Q: What does ML-r²SCAN give for Zr5ZnSb3 (space group P63/mcm)?
A: The ρ(300 K) is 48 μΩ-cm.